Output of a DFT surrogate (not simulated directly):

[ML-r2SCAN+rVV10 with HSE06 band edges] AgMg2AlSe4 in I-42m, N_Se, optimal growth conditions for forming the defect (remark: further charges may be stable): formation energy with Fermi level in mid gap = 2.63 eV
[ML-r2SCAN with HSE06 band edges] Al7BN8 in Cm, C_N, optimal growth conditions for forming the defect (remark: further charges may be stable): formation energy with Fermi level in mid gap = 1.41 eV
[ML-r2SCAN with HSE06 band edges] HgW4S8 in Amm2, V_W, optimal growth conditions for forming the defect (remark: further charges may be stable): formation energy with Fermi level in mid gap = 3.45 eV
[ML-r2SCAN with HSE06 band edges] barium bismuth oxide in P21/c, H_O, optimal growth conditions for forming the defect (remark: further charges may be stable): formation energy with Fermi level in mid gap = 1.37 eV
[ML-r2SCAN with HSE06 band edges] ZnS2O5 in P21/c, O_i, optimal growth conditions for forming the defect (remark: further charges may be stable): formation energy with Fermi level in mid gap = 1.80 eV
[ML-r2SCAN with HSE06 band edges] ScAlCO in P63mc, Sn on Sc's site, in the growth that favours it most (remark: further charges may be stable): formation energy with Fermi level in mid gap = 1.67 eV
[an ML model of the study of a defect (r2SCAN, against HSE06's band edges)] BaBeGeO4 in P21/c, Ag_i (remark: further charges may be stable): defect's formation energy in mid-gap, under the growth that favours it = 2.21 eV
[ML-r2SCAN with HSE06 band edges] LiTa3O8 in C2/c, F on O's site, in the growth that favours it most (remark: further charges may be stable): formation energy with Fermi level in mid gap = -1.29 eV
[ML-r2SCAN with HSE06 band edges] SrZr(PO4)2 in P-1, Mn_Zr, optimal growth conditions for forming the defect (remark: further charges may be stable): formation energy with Fermi level in mid gap = 0.77 eV
[an ML model of the study of a defect (r2SCAN+rVV10, against HSE06's band edges)] MgHg2S3 in Imm2, Cu_Hg (remark: further charges may be stable): defect's formation energy in mid-gap, under the growth that favours it = 0.48 eV
[ML-r2SCAN with HSE06 band edges] Ag2CdSiTe2S2 in C2, Sb_Te, optimal growth conditions for forming the defect (remark: further charges may be stable): formation energy with Fermi level in mid gap = 0.95 eV
[an ML model of the study of a defect (r2SCAN+rVV10, against HSE06's band edges)] tungsten(IV) sulfide in P63/mmc, vanadium at the tungsten position (remark: further charges may be stable): defect's formation energy in mid-gap, under the growth that favours it = -0.41 eV
[ML-r2SCAN+rVV10 with HSE06 band edges] La3Au3Bi4 in I-43d, Zr_La, optimal growth conditions for forming the defect (remark: further charges may be stable): formation energy with Fermi level in mid gap = 0.88 eV
[ML-r2SCAN+rVV10 with HSE06 band edges] zinc monosulfide in P3221, Au_Zn, optimal growth conditions for forming the defect (remark: further charges may be stable): formation energy with Fermi level in mid gap = 0.76 eV
[ML-r2SCAN+rVV10 with HSE06 band edges] Ba2CaAl2As4 in C2/m, Mg on Al's site, in the growth that favours it most (remark: further charges may be stable): formation energy with Fermi level in mid gap = 0.01 eV
[ML-r2SCAN with HSE06 band edges] Y3AlO6 in Cmc21, F_O, optimal growth conditions for forming the defect (remark: further charges may be stable): formation energy with Fermi level in mid gap = -0.72 eV